Estimated by a model fitted to DFT

Crystal & Functional & Work of separation [J/m²] \\
\hline
fcc Au(100)/fcc Th(100) & ML-estimated r²SCAN+rVV10 & 3.25 \\